A fitted model's guesses for possibly hypothetical materials (not calculations)

With ML-r2SCAN+rVV10, we obtain for amorphous La53Y47 oxide (remark: a learned potential made the glass) an elastic modulus (E) of 88 GPa. Calculations on BiBSe₃ (space group P2₁/c) with ML-r2SCAN, quasi-harmonic to first order yield an average linear CTE at room temperature (r2SCAN) of 15.6 10⁻⁶/K. With ML-RPBE, we obtain for MnIr₅ (102̄) (space group P2/m) an E_ads of CO (RPBE) of -1.85 eV. With ML-r2SCAN, we obtain for amorphous HfO₂-Ta₂O₅-Y₂O₃-Sc₂O₃ (11.9 mol% Ta₂O₅, 8.8 mol% Y₂O₃ and 5 mol% Sc₂O₃, balance HfO₂) (remark: a learned potential made the glass) a zero-frequency dielectric constant of 19.5.